Within ML-r2SCAN meta-GGA, the (103) surface of SrTcO3 (I4/mcm) is found to have a surface energy σ of 1.61 J/m2.
Within ML-r2SCAN meta-GGA, Al21B27Zr52 metallic glass (remark: a learned potential made the glass) is found to have a volumetric mass density of 5.42 g/cc.
Within ML-r2SCAN meta-GGA, HgTeS3 (Cc) is found to have a high-frequency dielectric constant ε∞ (r2SCAN) of 7.80.
Within ML-r²SCAN+rVV10, Y3P (Pm-3m) is found to have a bulk modulus B0 of 62 GPa.
a-In0.43Zn0.38Sn0.19O1.405 was studied in ML-r²SCAN+rVV10 (remark: a learned potential made the glass), where its elastic modulus (E) equals 108 GPa.
Within ML-r²SCAN+rVV10 with HSE06 band edges, PdS (110) with a cubic C (111) overlayer is found to have a valence-band offset (film minus the substrate) of -0.61 eV.
Within ML-HSE06 hybrid DFT, NaSiBO4(012) surface (Pca2_1) (from the bulk band edges) is found to have a VBM depth below vacuum of 8.40 eV.
Within ML-r²SCAN+rVV10, C10H16Li4O2 (P-1) is found to have an estimated band gap of 4.83 eV.
SnWO4 (110)/PtSn (10-10) was studied in ML-r²SCAN+rVV10 (remark: this method failed a lab check), where its work of separation W_sep equals 0.70 J/m2.
Within ML-r²SCAN+U+rVV10, Bi2MnBr8 (C2/m) is found to have an estimated band gap of 2.70 eV.
The (110) surface plane of high cristobalite (silicon dioxide) (from the bulk band edges) was studied in ML-HSE06 hybrid DFT, where its VBM depth below vacuum equals 11.13 eV.
Within ML-HSE06 + spin-orbit coupling, Sn/GaAsSb (Sb fraction 0.4375), (110) orientation, at the in-plane lattice constant of GaAs (remark: this method failed a lab check) is found to have a valence-band offset (first layer minus the second layer) of 0.27 eV.
Within ML-r²SCAN+rVV10, Mg9In3N2(001) surface (P4/mmm) is found to have a surface energy σ of 0.95 J/m2.
PtP10N2O8Cl4 (P-1) was studied in ML-r²SCAN+rVV10, where its bulk modulus B0 equals 13.9 GPa.
Within ML-HSE06 hybrid DFT, RbNa2VO4 (I-42m) is found to have an estimated band gap of 5.47 eV.
Within ML-r²SCAN+rVV10, amorphous Ge35Ta21Te44 (remark: a learned potential made the glass) is found to have a formation energy per atom (E_form) of -0.08 eV/atom.
Within ML-HSE06 hybrid DFT, Mg6GeSe2Te6 (Fm-3m) is found to have an estimated band gap of 0.00 eV.
NbCo7Ga2 (I4/mmm) was studied in ML-r2SCAN meta-GGA, where its ΔHf equals -0.03 eV/atom.
Within ML-r2SCAN meta-GGA, Sb6NbO12 (P-62m) is found to have a shear modulus μ of 19.5 GPa.
Within ML-r²SCAN+rVV10, amorphous Si68Fe24B8 oxide (remark: a learned potential made the glass) is found to have a volumetric mass density of 2.61 g/cc.
MgBr2 (0001)/YOF (0001) was studied in ML-r²SCAN+rVV10 (remark: this method failed a lab check), where its work of separation W_sep equals 0.21 J/m2.
The interchange of one Sr atom and one W atom in SrWO3 (P6_3/mmc) (charge: 0) was studied in ML-r2SCAN meta-GGA, where its formation energy of a pair of neighbouring anti-site defects equals 6.20 eV.
amorphous Ta51Nb44Co5 oxide was studied in ML-r2SCAN meta-GGA (remark: a learned potential made the glass), where its static k value equals 20.7.
TlFeCO4 (Pca21) (at 300 K) was studied in ML-r²SCAN+U, where its κL (isotopically pure) equals 0.85 W/(m K).